## ScMg8Pt6 (R-3)
ML-r2SCAN results
plasma frequency ωp: 4.21 eV

## Zr7TiNi4Mo4 (R3m, no. 160)
ML-r2SCAN results
plasma frequency ωp: 2.53 eV